Estimates, from a fitted model

For each compound: ML-estimated band gap [eV]; ML-estimated static dielectric constant ε(0); ML-estimated volume per atom [Å³]; ML-estimated Debye temperature [K]
NaFeCr₂O₈ (sodium iron chromium oxide) 1.54 10.4 13.59 380
Be₀.₈Mg₂.₂As₂ (beryllium magnesium arsenide) (Ia3̄) 1.53 14.1 20.2 360
Sm2MnZnO6 2.15 20.8 11.43 420
europium tantalate (C2/c) 4.48 18.0 12.53 400
K₀.₉Cs₀.₁ClO₄ 7.97 6.0 15.64 250
Y2MgTe4 1.72 12.9 33.7 190
Cd0.25Zn0.75In4P4S 1.53 11.9 24.7 290
LiTi₀.₇₈W₁.₂₂O₆ (lithium titanium tungsten oxide) (Fd3̄m) 3.37 22.8 11.12 450